# Estimates from a network trained on simulations

[ML-r²SCAN+rVV10] Pr3AuO (Pm-3m): B0 = 87 GPa
[ML-DFT (r2SCAN)] RhTe₂–H-terminated diamond(001) interface: interfacial energy γ = 0.95 J m⁻²